{"compound": "NaSr7Ag2Si6As4", "space_group": "R3m", "system": "neutral Sr vacancy, Sr-rich", "method": "ML-r²SCAN", "E_f [eV]": 3.6}
{"compound": "IrMn2Si", "space_group": "F-43m", "system": "neutral vacant Ir site (Va_{Ir}), under iridium-rich conditions", "method": "ML-r²SCAN", "E_f [eV]": 1.1}
{"compound": "Ag3Cu3Zr2HfSe9", "space_group": "I-4m2", "system": "neutral vacant Se site (Va_{Se}), under selenium-rich conditions", "method": "ML-r²SCAN+rVV10", "E_f [eV]": 3.1}
{"compound": "ZrV5O4", "space_group": "C2/m", "system": "neutral vacant O site (Va_{O}), under oxygen-rich conditions", "method": "ML-r²SCAN", "E_f [eV]": 5.3}
{"compound": "NbRuO4", "space_group": "P-421m", "system": "neutral vacant O site (Va_{O}), under oxygen-rich conditions", "method": "ML-r²SCAN", "E_f [eV]": 4.4}
{"compound": "AgAlYLa3SbS8", "space_group": "R3m", "system": "neutral vacant Al site (Va_{Al}), under aluminum-rich conditions", "method": "ML-r²SCAN", "E_f [eV]": 2.1}
{"compound": "CaLi4Si2S2", "space_group": "P-3m1", "system": "neutral vacant S site (Va_{S}), under sulfur-rich conditions", "method": "ML-r²SCAN", "E_f [eV]": 5.2}
{"compound": "BiNiAs", "space_group": "Pmn21", "system": "neutral vacant As site (Va_{As}), under arsenic-rich conditions", "method": "ML-r²SCAN", "E_f [eV]": 1.4}
{"compound": "ordered In0.875Al0.125As", "space_group": "F-43m", "system": "neutral vacant In site (Va_{In}), under indium-rich conditions", "method": "ML-r²SCAN", "E_f [eV]": 3.7}
{"compound": "Ba2PtBr2", "space_group": "P-3m1", "system": "neutral Br vacancy, Br-rich", "method": "ML-r²SCAN+rVV10", "E_f [eV]": 3.9}
{"compound": "Ga26NbTi9KO5", "space_group": "I4mm", "system": "neutral vacant O site (Va_{O}), under oxygen-rich conditions", "method": "ML-r²SCAN", "E_f [eV]": 4.8}
{"compound": "In3CuSe5", "space_group": "Fdd2", "system": "neutral vacant In site (Va_{In}), under indium-rich conditions", "method": "ML-r²SCAN", "E_f [eV]": 2.8}
{"compound": "Al2Ni6Ba3", "space_group": "Im-3m", "system": "neutral vacant Al site (Va_{Al}), under aluminum-rich conditions", "method": "ML-r²SCAN", "E_f [eV]": 2.2}
{"compound": "Zn4TeS3", "space_group": "R3m", "system": "neutral Te vacancy, Te-rich", "method": "ML-r²SCAN+rVV10", "E_f [eV]": 1.3}
{"compound": "Ag2Sc2TiSe6", "space_group": "P-3m1", "system": "neutral Ti vacancy, Ti-rich", "method": "ML-r²SCAN", "E_f [eV]": 5.3}
{"compound": "tetragonal molybdenum nickel boride", "system": "neutral vacant Ni site (Va_{Ni}), under nickel-rich conditions", "method": "ML-r²SCAN", "E_f [eV]": 1.7}
{"compound": "Ca2NaZnP4", "space_group": "I-4m2", "system": "neutral Ca vacancy, Ca-rich", "method": "ML-r²SCAN+rVV10", "E_f [eV]": 4.5}
{"compound": "AlLa2NaS5", "space_group": "Cmc21", "system": "neutral vacant S site (Va_{S}), under sulfur-rich conditions", "method": "ML-r²SCAN+rVV10", "E_f [eV]": 3.7}
{"compound": "NbVCSe2", "space_group": "P3m1", "system": "neutral C vacancy, C-rich", "method": "ML-r²SCAN", "E_f [eV]": 1.7}
{"compound": "CrAs2O6", "space_group": "P-31m", "system": "neutral vacant O site (Va_{O}), under oxygen-rich conditions", "method": "ML-r²SCAN+U", "E_f [eV]": 3.7}
{"compound": "La2Ce2H", "space_group": "P4/mmm", "system": "neutral Ce vacancy, Ce-rich", "method": "ML-r²SCAN+rVV10", "E_f [eV]": 1.5}
{"compound": "ScAgS2", "space_group": "I-42d", "system": "neutral vacant S site (Va_{S}), under sulfur-rich conditions", "method": "ML-r²SCAN", "E_f [eV]": 3.3}
{"compound": "Sc2OS2", "space_group": "P21/c", "system": "neutral vacant S site (Va_{S}), under sulfur-rich conditions", "method": "ML-r²SCAN", "E_f [eV]": 4.1}
{"compound": "GaAuPr", "space_group": "P-62c", "system": "neutral vacant Pr site (Va_{Pr}), under praseodymium-rich conditions", "method": "ML-r²SCAN", "E_f [eV]": 3.3}